Surrogate-model predictions

estimated HSE06 predicts that the 1NN complex of a single Mg atom replacing Zn with substitutional Fe on the Zn site in crystalline InGaZnO4, with Ga and Zn ordered in rows has a neutral binding energy of 0.05 eV.

surrogate HSE06 predicts that the Y_Mo-H_i complex in bulk 2H-MoS2 has a binding energy in the neutral charge state of 1.8 eV.

ML-HSE06 gives a complex of nitrogen at the oxygen position and an interstitial vanadium atom in monoclinic zirconium oxide an association energy for N_O⁴⁺ + vanadium_i³⁺ ⇌ (N_O–vanadium_i)⁷⁺ (positive = bound) of -1.49 eV.

surrogate HSE06 gives the Cr_i-O_i complex in Si-I a binding energy evaluated at the conduction band's bottom of 0.55 eV.